These calculated values have been blurred a little, so none is exact

4H-silicon carbide, $\mathrm{C_{i}}$–$\mathrm{O_{i}}$ / approximate HSE06 / binding energy of the complex for $\mathrm{C_{i}}^{2+}$ + $\mathrm{O_{i}}^{0}$ -> ($\mathrm{C_{i}}$–$\mathrm{O_{i}}$)$^{2+}$ (positive = bound) 2.75 eV
monoclinic HfO2 (P21/c), Sc on Hf's site next to Sn on Hf's site / approximate HSE06 / binding energy of the complex for $\mathrm{Sc_{Hf}}^{0}$ + $\mathrm{Sn_{Hf}}^{0}$ -> ($\mathrm{Sc_{Hf}}$–$\mathrm{Sn_{Hf}}$)$^{0}$ (positive = bound) 0.09 eV
AlAs (F-43m), Zr migration by the vacancy mechanism, zinc-blende, on Al's site, paired with a vacancy of Al, charge -2 / approximate r2SCAN / 3D migration barrier 1.86 eV
germanium-I, $\mathrm{Si_{Ge}}$–$\mathrm{F_{i}}$ / approximate HSE06 / (+/-) charge transition level below the CBM 0.65 eV
molybdenite (molybdenum disulfide) (P6$_3$/mmc), $\mathrm{Nb_{Mo}}$–$\mathrm{H_{i}}$ / approximate HSE06 / binding energy of the complex for neutral defects (positive = bound) 1.49 eV
diamond cubic silicon, $\mathrm{Pt_{Si}}$–$\mathrm{Zn_{Si}}$ / approximate HSE06 / binding energy of the complex for $\mathrm{Pt_{Si}}^{0}$ + $\mathrm{Zn_{Si}}^{-}$ -> ($\mathrm{Pt_{Si}}$–$\mathrm{Zn_{Si}}$)$^{-}$ (positive = bound) 1.47 eV
zircon-type hafnium silicate (I4$_1$/amd), migration of the Br interstitial, -1 charge state / approximate r2SCAN (remark: In r2SCAN a form with the displaced host atom further from the guest, or the host further rearranged, lies up to 1.1 eV below the lowest compact form) / energy barrier for migration along [0 0 1] 0.73 eV
cubic scandium oxide, $\mathrm{H_{i}}$–$\mathrm{H_{i}}$ / approximate HSE06 / binding energy of the complex for $\mathrm{H_{i}}^{+}$ + $\mathrm{H_{i}}^{+}$ -> ($\mathrm{H_{i}}$–$\mathrm{H_{i}}$)$^{2+}$ (positive = bound) -0.51 eV
wurtzite aluminum nitride (P6$_3$mc), $\mathrm{Ge_{Al}}$–$\mathrm{Vac_{N}}$ / approximate HSE06 (remark: Ge_Al–v_N(-4) may not be converged) / binding energy of the complex for n-type limit, E$_F$ = E$_c$ (positive = bound) 3.55 eV
rutile titanium dioxide (P4$_2$/mnm), $\mathrm{Vac_{O}}$–$\mathrm{H_{i}}$ / approximate HSE06 (remark: sensitive to the host's soft mode; v_O–H_i(+3) may not be converged; the atom fills the vacancy) / (3+/+) charge transition level below the CBM 0.93 eV
beta-gallium oxide, $\mathrm{Fe_{Ga}}$–$\mathrm{Mg_{Ga}}$ / approximate HSE06 / binding energy of the complex for Fermi level at the host's own trapped hole's level (positive = bound) 0.33 eV
garnet YAG (Ia$\bar{3}$d), migration of the In interstitial, +3 charge state / approximate r2SCAN / 3D migration barrier 1.85 eV
monoclinic zirconia (P2$_1$/c), $\mathrm{N_{O}}$–$\mathrm{F_{i}}$ / approximate HSE06 (remark: N_O–F_i(0) can rearrange into a lower defect; N_O–F_i can rearrange into a lower defect) / (0/2-) charge transition level above the VBM 2.8 eV
BN (F-43m), O on N's site next to Si on B's site / approximate HSE06 / binding energy of the complex for p-type limit, E$_F$ = E$_v$ (positive = bound) -0.55 eV
α-quartz germanium dioxide (P3$_1$21), $\mathrm{P_{Ge}}$–$\mathrm{Si_{Ge}}$ / approximate HSE06 (remark: P_Ge–Si_Ge(-1) has rearranged away from the named sites; the host may rearrange around P_Ge–Si_Ge(-1)) / (+/-) charge transition level above the VBM 5.02 eV
wurtzite BeO (P63mc), Li on Be's site next to interstitial H / approximate HSE06 / binding energy of the complex for $\mathrm{Li_{Be}}^{0}$ + $\mathrm{H_{i}}^{+}$ -> ($\mathrm{Li_{Be}}$–$\mathrm{H_{i}}$)$^{+}$ (positive = bound) 0.55 eV
hexagonal La2O3 (P-3m1), Al on La's site / approximate HSE06 / (+/0) charge transition level above the VBM 0.49 eV
bixbyite In2O3 (Ia-3), Hf on In's site next to interstitial O / approximate HSE06 / binding energy of the complex for $\mathrm{Hf_{In}}^{+}$ + $\mathrm{O_{i}}^{0}$ -> ($\mathrm{Hf_{In}}$–$\mathrm{O_{i}}$)$^{+}$ (positive = bound) 0.53 eV
wurtzite gallium nitride, $\mathrm{C_{Ga}}$–$\mathrm{S_{N}}$ / approximate HSE06 (remark: the host may rearrange around C_Ga–S_N(0)) / binding energy of the complex for neutral defects (positive = bound) 1.61 eV
cubic gallium arsenide, $\mathrm{Be_{Ga}}$–$\mathrm{Mg_{Ga}}$ / approximate HSE06 / binding energy of the complex for neutral defects (positive = bound) -0.04 eV
ZrSiO4 (I41/amd), Al on Si's site next to Al on Si's site / approximate HSE06 / binding energy of the complex for $\mathrm{Al_{Si}}^{-}$ + $\mathrm{Al_{Si}}^{-}$ -> ($\mathrm{Al_{Si}}$–$\mathrm{Al_{Si}}$)$^{2-}$ (positive = bound) -0.46 eV
zinc-blende GaP (F-43m), Zn on Ga's site next to Zn on Ga's site / approximate HSE06 / (0/-) charge transition level above the VBM 0.39 eV
alpha-quartz silica (P3$_2$21), $\mathrm{F_{O}}$–$\mathrm{H_{i}}$ / approximate HSE06 / binding energy of the complex for p-type limit, E$_F$ = E$_v$ (positive = bound) -0.62 eV
zinc-blende cadmium telluride, $\mathrm{P_{Te}}$–$\mathrm{P_{Te}}$ / approximate HSE06 (remark: the host may rearrange around P_Te–P_Te(0)) / binding energy of the complex for neutral defects (positive = bound) 0.27 eV
ordered Hf$_{0.5}$Zr$_{0.5}$O$_2$ (Pc), $\mathrm{La_{Hf}}$–$\mathrm{Sc_{Hf}}$, alloy with ordered site occupancy / approximate HSE06 (remark: the host may rearrange around La_Hf–Sc_Hf(+1); the host may rearrange around La_Hf–Sc_Hf(0)) / (+/0) charge transition level above the VBM 0.57 eV
SnO (P4/nmm), B migration by the interstitial mechanism, tetragonal, charge +1 / approximate r2SCAN (remark: r2SCAN's barrier changed by +0.57 eV from the smaller supercell to the larger, so it may not be converged in the cell's size) / E$_m$ in the (0 0 1) plane 1.04 eV
β-silicon nitride (P6$_3$/m), $\mathrm{Al_{Si}}$–$\mathrm{C_{Si}}$ / approximate HSE06 / (2-/3-) charge transition level above the VBM 4.69 eV
CuAu-type In$_{0.5}$Ga$_{0.5}$As, $\mathrm{S_{As}}$–$\mathrm{Vac_{Ga}}$, alloy with ordered site occupancy / approximate HSE06 (remark: v_Ga can rearrange into a lower defect) / binding energy of the complex for $\mathrm{S_{As}}^{+}$ + $\mathrm{Vac_{Ga}}^{2-}$ -> ($\mathrm{S_{As}}$–$\mathrm{Vac_{Ga}}$)$^{-}$ (positive = bound) 1.16 eV
sapphire (alumina), $\mathrm{C_{O}}$–$\mathrm{F_{O}}$ / approximate HSE06 (remark: C_O–F_O(-1) has rearranged away from the named sites) / (0/-) charge transition level below the CBM 3.27 eV
rhombohedral lithium tantalate (R3c), migration of the Cu interstitial, +2 charge state, unpaired electrons: 1 / approximate r2SCAN / E$_m$ in the (0 0 1) plane 1.09 eV
rhombohedral lanthanum aluminate (R$\bar{3}$c), $\mathrm{Hf_{Al}}$–$\mathrm{Vac_{Al}}$ / approximate HSE06 / binding energy of the complex for $\mathrm{Hf_{Al}}^{+}$ + $\mathrm{Vac_{Al}}^{3-}$ -> ($\mathrm{Hf_{Al}}$–$\mathrm{Vac_{Al}}$)$^{2-}$ (positive = bound) 0.17 eV
InGaZnO4 (P2/m), Ag migration by the interstitial mechanism, ordered crystalline, charge +2, unpaired electrons: 1 / approximate HSE06 (remark: In r2SCAN a form with the displaced host atom further from the guest, or the host further rearranged, lies up to 0.2 eV below the lowest compact form) / energy barrier for migration along [0 1 0] 1 eV